Neural-network predictions for materials that may not exist:

At the ML-DFT (r2SCAN) level, a neutral carbon vacancy defect in CMo2Rh [Pm-3m, #221] (C-rich) shows an unrelaxed defect formation energy of 0.88 eV.

According to ML-DFT (r2SCAN), Al3Hf2Ni [P6_3/mmc, #194] has a phonon free energy at 100 K of 36.6 meV per atom.